Machine-learning estimates, not calculations

- C2/m Sr2Ru3O10(100) deposited on Cmcm YSi(001): surrogate r²SCAN+rVV10 work of separation 2.84 J/m^2